Machine-learning estimates (not simulated directly)

Compound & Symmetry & Method & Remark & Result \\
\hline
Ca$_3$Co$_4$Ge$_8$Tb$_6$ & Cm, no. 8 & ML-r2SCAN & - & electron-phonon resistivity at 300 K 141 uOhm cm \\
In$_{0.3125}$Ga$_{0.6875}$As$_{0.75}$P$_{0.25}$/GaAs$_{1-x}$Sb$_x$ (x = 0.5) heterojunction on a (001) In$_{0.25}$Al$_{0.75}$As substrate & - & ML-HSE06 + SOC & this method failed a lab check & conduction-band edge of GaAs$_{0.5}$Sb$_{0.5}$ above that of In$_{0.3125}$Ga$_{0.6875}$As$_{0.75}$P$_{0.25}$ 0.33 eV \\